Estimated by a model fitted to DFT

Q: What does surrogate DFT-HSE06 give for interstitial Ru (Ruᵢ) diffusion in zincblende zinc monosulfide (+1 charge state)?
A: The migration barrier is 0.68 eV.

Q: What does estimated DFT-HSE06 give for Mn migration by the interstitial mechanism in LaAlO3 (R-3c) (rhombohedral, charge +3)?
A: The migration barrier is 1.47 eV.

Q: What does ML-estimated DFT-r2SCAN give for interstitial Co (Coᵢ) diffusion in diamond-cubic carbon (+2 charge state)?
A: The migration barrier is 1.17 eV.

Task: estimate the ML-estimated DFT-HSE06 result for interstitial Sn (Snᵢ) diffusion in bulk 2H-tungsten(IV) sulfide (neutral).
Answer: migration barrier 1.18 eV

Task: estimate the ML-estimated DFT-r2SCAN result for Li migration by the vacancy mechanism in GaP (F-43m) (zinc-blende, on Ga's site, paired with a vacancy of Ga, charge -5).
Answer: migration barrier 1.86 eV

Task: estimate the ML-estimated DFT-r2SCAN result for V_Zn-mediated Nb_Zn diffusion in zincblende zinc telluride (+1 charge state).
Answer: migration barrier 1.57 eV

Q: What does ML-DFT-r2SCAN give for V_Si-mediated N_Si diffusion in diamond-cubic elemental silicon (-2 charge state)?
A: The migration barrier is 2.11 eV.

Q: What does ML-DFT-r2SCAN give for interstitial W (Wᵢ) diffusion in cuprite red copper oxide (+1 charge state)?
A: The migration barrier is 0.89 eV.